# ML estimates for known or invented materials (not simulated directly)

Formula  Space group  Functional  Plasma frequency ω$_p$ [eV]
Ca3Ta3Cu  R-3  ML-r2SCAN meta-GGA  2.20
Sc2SnTe  I41/amd  ML-r2SCAN+rVV10  2.20
Mn$_4$Al$_4$Si$_7$Sb  Ibca, #73  ML-r2SCAN meta-GGA  2.04
V$_5$RuGe$_2$  P-4m2, #115  ML-r2SCAN meta-GGA  3.00
Ba$_2$MnAl$_{12}$Fe$_3$  P-62m, #189  ML-r2SCAN meta-GGA  2.26
CoRuRh$_4$  Pmmm, #47  ML-r2SCAN meta-GGA  5.28
Er$_6$ScCr$_9$Si$_{14}$Rh$_3$  P-3m1, #164  ML-r2SCAN meta-GGA  1.44
NdGd$_2$Si$_3$Ge$_3$Pt$_6$  P6$_3$/mmc, #194  ML-r2SCAN meta-GGA  3.81
NbPtAu  Cmcm, #63  ML-r2SCAN meta-GGA  4.64
CuAu4Zn7  P3m1  ML-r2SCAN meta-GGA  7.02
Ba$_2$ScZrS$_6$  P-1, #2  ML-r2SCAN+rVV10  1.90
HfTa$_2$InB$_4$S$_2$  P-6m2, #187  ML-r2SCAN+rVV10  3.63